Machine-learning estimates, not calculations

Formula; Method; Remark; Result
Fm3̄m Al(100) on top of Cmcm ZrSi₂(021); ML-r2SCAN+rVV10; -; separation work 1.99 J/m^2
P6₃/mmc V₂GaC(0001) on top of F4̄3m InSb(110); ML-r2SCAN+rVV10; this method failed a lab check: work of separation; separation work 2.47 J/m^2
Ag(111) on MgTiO3(10−14) (ilmenite structure); ML-r2SCAN+rVV10; this method failed a lab check: a work of adhesion's change between two substrates; ideal work of separation (W_sep) 0.7 J/m^2
P3₁21 IrGe₄(0001) on top of F4̄3m GaN(111)B; ML-r2SCAN+rVV10; this method failed a lab check: work of separation; separation work 3.11 J/m^2